Rough figures, taken from calculations and perturbed at random.

At the approximate DFT-r2SCAN level, the shift of the VBO and CBO (In<sub>0.5</sub>Al<sub>0.5</sub>As − In<sub>0.5</sub>Ga<sub>0.5</sub>As) for B replacing Al, Ga or In at the interface of In<sub>0.5</sub>Al<sub>0.5</sub>As grown on (001) In<sub>0.5</sub>Ga<sub>0.5</sub>As (0.72 x 10^14 cm^-2) is 0.0 eV.
For reference, the approximate DFT-HSE06 metastable charge-state transition level (+1/0) under the CBM for Be on Ga's site next to Mg on Ga's site in wurtzite GaN (P63mc) (remark: the host may rearrange around Be_Ga–Mg_Ga(+1)) is 3.07 eV.
Approximate DFT-r2SCAN | sulfur substituted for nitrogen at the interface of In<sub>0.25</sub>Ga<sub>0.75</sub>N grown on GaN(0001) (2.85 x 10^14 cm^-2) | interface segregation energy with respect to a bulk-like site in GaN | -0.49 eV
With the approximate DFT-r2SCAN functional, the interface segregation energy with respect to a bulk-like site in Al<sub>0.25</sub>Ga<sub>0.75</sub>N for Be replacing Al or Ga at the interface of Al<sub>0.25</sub>Ga<sub>0.75</sub>N grown on GaN(0001) (2.85 x 10^14 cm^-2) works out to -0.12 eV.
Evaluating the charge-state transition level (+7/+5) under the CBM for a nearest-neighbor S<sub>O</sub>–La<sub>Hf</sub> pair in monoclinic hafnium oxide (P2<sub>1</sub>/c, monoclinic) (remark: the host may rearrange around La_Hf–S_O(+7); La_Hf–S_O(+7) may not be converged; La_Hf–S_O(+5) may not be converged; the host may rearrange around La_Hf–S_O(+5); a level of La_Hf–S_O may be missing) with approximate DFT-HSE06 gives about 5.89 eV.
The approximate DFT-HSE06 prediction for the metastable charge-state transition level (+2/+1) under the CBM of S on O's site next to Si on Hf's site in monoclinic HfO2 (P21/c) (remark: a level of S_O–Si_Hf may be missing) is about 3.0 eV.
The approximate DFT-HSE06 result for the pairing energy (isolated defects minus complex) for Fermi level in the middle of the gap of a nearest-neighbor Nb<sub>Zr</sub>–Mg<sub>Zr</sub> pair in monoclinic zirconia (P2<sub>1</sub>/c, monoclinic) is 0.8 eV.
Note that the approximate DFT-r2SCAN solute-vacancy binding energy (positive = attractive) for migration of the Co<sub>Au</sub>–Va<sub>Au</sub> pair in fcc gold is 0.0 eV.
The partition energy in Si<sub>0.5</sub>Ge<sub>0.5</sub> relative to Si for In substituting for Ge or Si at the Si<sub>0.5</sub>Ge<sub>0.5</sub>/Si(111) heterointerface (1.95 x 10^14 cm^-2) (remark: the alloy is an ordered stand-in), according to approximate DFT-r2SCAN, is -0.22 eV.
System: WSe2 on Mo0.25W0.75Se2; functional: approximate r2SCAN+rVV10 with HSE06 band edges; conduction band offset (WSe<sub>2</sub> relative to Mo<sub>0.25</sub>W<sub>0.75</sub>Se<sub>2</sub>): about 0.48 eV.
For the Q (diffusion) for migration of the W<sub>Co</sub>–Va<sub>Co</sub> pair in hcp cobalt, the approximate DFT-r2SCAN value is about 2.58 eV.
As for Cd in place of Al or Ga at the interface of Al0.25Ga0.75As on GaAs(001) (0.78×10¹⁴ per cm²), the interface segregation energy with respect to a bulk-like site in GaAs with approximate DFT-r2SCAN comes out at -0.02 eV.
Density functional theory with approximate r2SCAN with hybrid band edges puts the VBO (barrier for holes) for amorphous Lu0.7Mg0.3O1.35 on 4H-SiC (remark: a learned potential made the glass) at about 2.19 eV.
Going by approximate DFT-HSE06, the pairing energy (isolated defects minus complex) for neutral defects for a nearest-neighbor N<sub>Ge</sub>–C<sub>Ge</sub> pair in germanium-I should be about 0.4 eV.
For substitutional As on Ge or Si sites at the Si/Si<sub>0.75</sub>Ge<sub>0.25</sub>(001) heterointerface (1.66 x 10^14 cm^-2) (remark: the alloy is an ordered stand-in), the approximate DFT-r2SCAN segregation energy relative to bulk silicon is about 0.00 eV.
Estimated E<sub>seg</sub> (bulk → site) for C substituting for Ge on the film side of the interface between Si<sub>0.5</sub>Ge<sub>0.5</sub> and amorphous Ti<sub>0.50</sub>(Si,Ge)0.50 (sample 17, site 1, coordinated by 3 Ge and 1 Si) (approximate r2SCAN (VASP, relaxed, k points: 4)): about 0.32 eV.
As for Ti migration by the interstitial mechanism in BeO (P63mc, wurtzite, charge +4) (remark: In r2SCAN another form that isn't compact lies up to 0.1 eV below the one that the barrier counts from), the migration barrier ΔE<sub>m</sub> in all three dimensions (upper limit) with approximate DFT-r2SCAN comes out at 2.1 eV.
